Machine-learning estimates, not calculations

## wurtzite AlN, N_i defect immediately neighbouring the As_N substitutional defect
ML-predicted HSE06 results
binding energy with pair and constituents neutral: 0.61 eV

## wurtzite GaN, first-neighbour pair formed by the Ga vacancy and the La_Ga substitutional defect
estimated HSE06 results
remark: shallow levels aren't counted
transition level above valence band (-2/-3): 2.31 eV

## germanium, zinc substituting for germanium next to a V_Ge vacancy
ML-estimated HSE06 results
pair binding energy at total charge -1: 1.28 eV

## 4H-SiC, extra, interstitial H atom beside W substituting for Si
estimated HSE06 results
Fermi-level-dependent binding energy at the valence band's top: -0.53 eV